Predictions of a model fitted to DFT for known or invented materials (not first-principles results).

| Formula | Space group | Case | Theory | Formation energy E_f [eV] |
|---|---|---|---|---|
| Sr2ZnReSe6 | I4/m | neutral Se vacancy, Se-rich | ML-DFT-r2SCAN | 0.9 |
| YLu8PdRuO15 | I4/mmm | neutral Ru vacancy, Ru-rich | ML-DFT-r2SCAN | 0.1 |
| Ta2LiO5 | Cmcm | Vac_Ta^0, tantalum-rich environment | ML-r²SCAN+rVV10 | 1.8 |
| KPrP4O12 | C2/c | Vac_O^0, oxygen-rich environment | ML-DFT-r2SCAN | 3.9 |
| W3Ni4Si4N3 | I4/mmm | Vac_N^0, nitrogen-rich environment | ML-DFT-r2SCAN | 1.2 |
| KCu(SO4)2 | P-1 | neutral O vacancy, O-rich | ML-DFT-r2SCAN | 0.9 |
| Mg8RhZr31N40 | P4/m | neutral N vacancy, N-rich | ML-DFT-r2SCAN | 0.8 |
| Ba2NiO3 | Immm | Vac_O^0, oxygen-rich environment | ML-DFT-r2SCAN | 3.3 |
| LiCr3Ag7I2O12 | C222 | Vac_O^0, oxygen-rich environment | ML-DFT-r2SCAN | 2.6 |
| MnAl3 | Pm-3m | Vac_Al^0, aluminum-rich environment | ML-DFT-r2SCAN | 0.8 |
| B3AlP4 | I-42m | neutral P vacancy, P-rich | ML-DFT-r2SCAN | 4.6 |
| Sm2Sn2O7 | Fd-3m | neutral O vacancy, O-rich | ML-DFT-r2SCAN | 4.7 |
| CoTaO4 | P2/c | Vac_O^0, oxygen-rich environment | ML-DFT-r2SCAN | 3.8 |
| MnFeTe2 | R-3m | neutral Fe vacancy, Fe-rich | ML-DFT-r2SCAN | -0.3 |
| HfBeSi | P63/mmc | Vac_Hf^0, hafnium-rich environment | ML-DFT-r2SCAN | 4.0 |
| SnYS2 | C2/c | neutral S vacancy, S-rich | ML-r²SCAN+rVV10 | 3.1 |